Estimated by a model fitted to DFT

ML-DFT (r2SCAN) run on 3C-CSi, V_Si-mediated Co_Si diffusion, +1 charge state finished: migration barrier = 5.49 eV